Surrogate-model predictions

diamond cubic Si (Fd-3m), O on Si's site next to interstitial Cu
functional: ML-estimated HSE06
remark: shallow levels aren't counted
ε(0/-1) referenced to the valence band edge: 0.92 eV